Output of a DFT surrogate for possibly hypothetical materials (not calculations).

We ran ML-r2SCAN+rVV10 on melt-quenched amorphous Sn-Zn-Ge-O (cation ratio Sn:Zn:Ge = 60:29:11) (remark: a learned potential made the glass) and found that its Young's modulus is 115 GPa.

When SrMgO₂ (space group Pnma, No. 62) is calculated with ML-r2SCAN, the shear modulus is 57 GPa.